{"compound": "MgCuF₄", "space_group": "No. 2", "method": "ML-r2SCAN+rVV10 and r2SCAN", "strongest infrared line's intensity [km/mol]": 310}
{"compound": "AgInSeO", "space_group": "Cc", "method": "ML-r2SCAN+rVV10 and r2SCAN", "strongest infrared line's intensity [km/mol]": 408}